Estimated by a model fitted to DFT

formula, method, remark, result
CuAu (101) [P4/mmm]/LaS (100) [Fm-3m], ML-predicted r²SCAN+rVV10, -, work per unit area to separate the interface into two free surfaces 1.85 J/m^2
Cmcm ZrGe2(001) on I4/mmm Sr2ZnN2(001), ML-predicted r²SCAN+rVV10, this method failed a lab check: work of separation, work per unit area to separate the interface into two free surfaces 1.5 J/m^2
Ir (111) [Fm-3m]/HfO2 (110) [Fm-3m], ML-predicted r²SCAN+rVV10, this method failed a lab check: work of separation, work per unit area to separate the interface into two free surfaces 1.63 J/m^2
HoTl (110) [Pm-3m]/Ti2GaN (0001) [P63/mmc], ML-predicted r²SCAN+rVV10, -, work per unit area to separate the interface into two free surfaces 3.16 J/m^2
Ni3Ge (111) [Pm-3m]/YNiSb (110) [F-43m], ML-predicted r²SCAN+rVV10, this method failed a lab check: work of separation, work per unit area to separate the interface into two free surfaces 2.68 J/m^2
CuSe2 (101) [Pnnm]/As2Te3 (201) [C2/m], ML-predicted r²SCAN+rVV10, this method failed a lab check: work of separation, work per unit area to separate the interface into two free surfaces 0.27 J/m^2
Ta3Al2C (110) [P4132]/Ni3S2 (01-12) [R32], ML-predicted r²SCAN+rVV10, -, work per unit area to separate the interface into two free surfaces 4.39 J/m^2
Bi (0001) [R-3m]/Ga2O3 (10-11) [R-3c], ML-predicted r²SCAN+rVV10, this method failed a lab check: work of separation, work per unit area to separate the interface into two free surfaces 0.58 J/m^2
In (101) coating on LaB6 (111), ML-predicted r²SCAN+rVV10, "this method has passed no lab check, and failed one on pairs that react", reversible work per unit area to separate the interface into two free surfaces 0.92 J/m^2
I4/mcm Co2B(110) on Pm-3m LaSn3(100), ML-predicted r²SCAN+rVV10, -, work per unit area to separate the interface into two free surfaces 3.74 J/m^2
Co2FeAl (111) [Fm-3m]/V2O5 (001) [P21/m], ML-predicted r²SCAN+rVV10, this method failed a lab check: work of separation, work per unit area to separate the interface into two free surfaces 2.28 J/m^2
HfSi2 (021) [Cmcm]/SrPd2 (110) [Fd-3m], ML-predicted r²SCAN+rVV10, -, work per unit area to separate the interface into two free surfaces 3.08 J/m^2
Cu (001) coating on S-ended Ti2SC (0001), ML-predicted r²SCAN+rVV10, "this method has passed no lab check, and failed one on pairs that react", reversible work per unit area to separate the interface into two free surfaces 2.07 J/m^2
NiSi (001) [Pnma]/HoTl (100) [Pm-3m], ML-predicted r²SCAN+rVV10, -, work per unit area to separate the interface into two free surfaces 3.38 J/m^2
Nd (0001) [P63/mmc]/RbLuS2 (0001) [R-3m], ML-predicted r²SCAN+rVV10, this method failed a lab check: work of separation, work per unit area to separate the interface into two free surfaces 0.26 J/m^2
Cu3Al (001) [Pmmn]/Ag (111) [Fm-3m], ML-predicted r²SCAN+rVV10, -, work per unit area to separate the interface into two free surfaces 2.38 J/m^2
P-3m1 ZrTe2(0001) on P-6m2 WC(10-10), ML-predicted r²SCAN+rVV10, -, work per unit area to separate the interface into two free surfaces 0.49 J/m^2
ScRh3 (111) [Pm-3m]/Li2O (111) [Fm-3m], ML-predicted r²SCAN+rVV10, this method failed a lab check: work of separation, work per unit area to separate the interface into two free surfaces 1.02 J/m^2
Pm-3m SmRh(100) on Cmcm ScSi(111), ML-predicted r²SCAN+rVV10, -, work per unit area to separate the interface into two free surfaces 3.54 J/m^2
Pm-3m RuAl(100) on Im-3m Li(110), ML-predicted r²SCAN+rVV10, -, work per unit area to separate the interface into two free surfaces 3.16 J/m^2
Re (0001) coating on Pd2Si (0001), ML-predicted r²SCAN+rVV10, "this method has passed no lab check, and failed one on pairs that react", reversible work per unit area to separate the interface into two free surfaces 3.62 J/m^2
ZrB12 (110) [Fm-3m]/CsH (110) [Fm-3m], ML-predicted r²SCAN+rVV10, this method failed a lab check: work of separation, work per unit area to separate the interface into two free surfaces 0.97 J/m^2
ZrPtGe (100) [Pnma]/HfW2 (100) [Fd-3m], ML-predicted r²SCAN+rVV10, -, work per unit area to separate the interface into two free surfaces 4.09 J/m^2
PdTe (10-11) [P63/mmc]/V2MoO8 (010) [Cmm2], ML-predicted r²SCAN+rVV10, this method failed a lab check: work of separation, work per unit area to separate the interface into two free surfaces 0.66 J/m^2
Ni2B (101) [I4/mcm]/CuGaS2 (110) [I-42d], ML-predicted r²SCAN+rVV10, this method failed a lab check: work of separation, work per unit area to separate the interface into two free surfaces 1.88 J/m^2
PtGe (001) [Pnma]/Ni3Se2 (10-11) [R32], ML-predicted r²SCAN+rVV10, -, work per unit area to separate the interface into two free surfaces 1.27 J/m^2
TiSe (10-10) [P63/mmc]/TaC (100) [Fm-3m], ML-predicted r²SCAN+rVV10, -, work per unit area to separate the interface into two free surfaces 0.98 J/m^2
AgI (110) [F-43m]/BAs (110) [F-43m], ML-predicted r²SCAN+rVV10, -, work per unit area to separate the interface into two free surfaces 0.58 J/m^2
CaS (100) [Fm-3m]/SrZrO3 (110) [Pm-3m], ML-predicted r²SCAN+rVV10, -, work per unit area to separate the interface into two free surfaces 0.81 J/m^2
P6/mmm MgB2(10-10) on Fm-3m TiN(100), ML-predicted r²SCAN+rVV10, -, work per unit area to separate the interface into two free surfaces 3.8 J/m^2
Ag (110) [Fm-3m]/ZrGe2 (021) [Cmcm], ML-predicted r²SCAN+rVV10, -, work per unit area to separate the interface into two free surfaces 1.82 J/m^2
P63/mmc MnBi(10-10) on Fm-3m ThN(111), ML-predicted r²SCAN+rVV10, -, work per unit area to separate the interface into two free surfaces 1.82 J/m^2